At the ML-r2SCAN level, an isolated Sn solute atom in palladium shows a solution energy referenced to the solute's elemental chemical potential of -2.04 eV.